Values estimated by a neural network for real and hypothetical materials (not first-principles results).

Crystal	Symmetry	Method	Mean atomic volume [Å³/atom]
LuMnSn$_{2}$	#11	ML-r2SCAN	23
BaGeS$_{3}$	#2	ML-r2SCAN+rVV10	26
Ba$_{3}$ZnFe$_{2}$Si$_{4}$Pt$_{2}$	#160	ML-r2SCAN	22
K2YHf2O2N3	R-3m	ML-r2SCAN	15